1. AgLa5S8 (No. 82): ML-r2SCAN+SOC spin-orbit-induced spin splitting in the valence band 0.00 meV
2. Ba7Hf (No. 71): ML-r²SCAN percentage of solar radiation absorbed by an opaque slab 43.2 %
3. Ir(111) on LaGaO3(120) (orthorhombic perovskite structure): ML-r2SCAN+rVV10 (remark: this method failed a lab check) work of adhesion (capped at twice the metal surface energy) 1.47 J/m2
4. ZnSi2O5 (P2/c): ML-r2SCAN+rVV10 predicted smallest direct band-gap energy Eg,dir 4.86 eV
5. C26H32Cl4N4S2Mn (No. 2): ML-r2SCAN+SOC CB spin splitting 0.0 meV
6. FeNi2Pt7TeZn (No. 187): ML-r²SCAN longitudinal acoustic velocity 4.21 km s⁻¹
7. Rh2SiSn (No. 123): ML-r²SCAN perceptual lightness L* 77.0
8. Ga5Ir2Mg (No. 71): ML-r²SCAN absorptive part of the interband relative permittivity at 5 eV 10.2
9. Nb3In5As4P4Se3 (P4/nmm): ML-r²SCAN transverse speed of sound 2.40 km s⁻¹
10. Mg2Zn2Ta2O9 (P-3c1): ML-r²SCAN atomisation energy per atom including spin-orbit effects 5.86 eV atom⁻¹
11. Fm-3m YH2(111) on R-3c Al2O3(01-12): ML-r2SCAN+rVV10 with HSE06 band edges (remark: this method failed a lab check) ΦBp 5.15 eV
12. Ba2F2H4N2O6S2 (No. 14): ML-r2SCAN+rVV10 Young's modulus 51 GPa